Compound, Space group, System, Theory, Remark, Result
TaBa deposited on a-Al₂O₃, -, -, ML-r²SCAN, a learned potential made the glass, unrelaxed work of separation 2.13 J/m²
MgTa deposited on a-Al₂O₃, -, -, ML-r²SCAN, a learned potential made the glass; this method failed a lab check, effective work function 3.40 eV
Gd3Sc5O12, Ia-3d, -, ML-r²SCAN, -, electronic permittivity 4.11
orthorhombic LaBeH₅, "Imm2, #44", -, ML-r²SCAN, -, bulk modulus 72 GPa
AgCu2PSe4, Pmn21, "(010) surface, from the bulk band edges", ML-HSE, -, ionization potential 5.44 eV
cubic Zr₃Ta₃N, "Fd3̄m, #227", -, "ML-r²SCAN, from the Fermi surface", -, mean plasma frequency 2.00 eV
orthorhombic In₃Ag₃TeSe₂S₃, "Pmma, #51", -, ML-r²SCAN+rVV10, without LO-TO splitting, highest zone-center phonon 310 cm-1
orthorhombic Ti₃AlN, "Cmcm, #63", -, ML-r²SCAN, -, mean linear thermal expansion at 300 K 7.1 ppm/K